Approximate values: calculated results with some random noise added.

Checked the approximate r²SCAN+rVV10 work of interfacial separation for CdTe (110) on a CaHCl (001) substrate and got 0.00 J m-2.
Density functional theory with approximate r²SCAN+rVV10 with HSE06 band edges puts the Schottky barrier Φp for the Ru (10-11)–monolayer antimonene interface (remark: the sheet didn't stay whole; this method failed a lab check: a barrier's change between two contacts, against spectra) at 0.9 eV.
The conduction-band offset (InGaAs2 minus ScNiSb) that approximate r²SCAN+rVV10 with HSE06 band edges assigns to P-4m2 InGaAs2(100) [zincblende (110)] on F-43m ScNiSb(110) is about -0.7 eV.
The approximate r²SCAN (VASP, relaxed) value of the energy change on segregation from the bulk for B_Si at the a-Ti0.50Si0.50/Si contact (plane 4, site 8, 4 Si neighbours, wide sample 7) is about -0.38 eV.
The approximate r2SCAN E(impurity at interface) − E(impurity in bulk Si) for Sn replacing Ge or Si at the interface between Si0.5Ge0.5 and the Si(001) substrate (0.84×10¹⁴ atoms/cm²) (remark: the alloy is an ordered stand-in) is 0.04 eV.
Density functional theory with approximate HSE06 puts the three-dimensional migration energy for P_{i} migration in rock-salt magnesia (q=-1) at about 1.50 eV.
Approximate r²SCAN+rVV10 with HSE06 band edges | R-3m RbDyO2(0001) on Pnnm FeAs2(001) (remark: 4f levels left out) | conduction-band offset (RbDyO2 minus FeAs2) | about 3.86 eV
Approximate r2SCAN E(+3/+2) - E_VBM for a C_{O}-In_{Hf} pair in monoclinic hafnium dioxide (remark: the host may rearrange around C_O–In_Hf(+2)): about 2.17 eV.
Q: What is the approximate r²SCAN+rVV10 work of interfacial separation for CuAl (001) on an ErAs (100) substrate? A: 2.12 J m-2.
In the approximate r²SCAN+rVV10 description of monolayer ZrS2 on Mo(111) (remark: the sheet didn't stay whole), the energy per unit area to separate the interface into unrelaxed slabs is 2.6 J m-2.
With exchange and correlation described by approximate r2SCAN, the ΔE_seg per defect for the Rh Σ19(116) GB with interstitial H (site 1) and S (site 3) plus substitutional H (expanded site) and P (compressed site) is -0.9 eV.
The pairing energy (Fermi level at the valence band maximum, positive means attraction) obtained with approximate HSE06 for a C_{Ga}-Ca_{Ga} pair in wurtzite gallium(III) nitride is 2.0 eV.
This section concerns In migration by the vacancy mechanism in Cu (Fm-3m, fcc, on Cu's site, paired with a vacancy of Cu), whose vacancy formation energy E_f in approximate r2SCAN is 0.59 eV.
System: Sn substituting for Si in plane 2 (site 1, 4 Si neighbors) at the a-Mo0.33Si0.67/Si interface, sample 2; functional: approximate r²SCAN (Ansatz, on VASP's structure, k points: 4, spin orbit: False); electron SBH shift: about -0.12 eV.
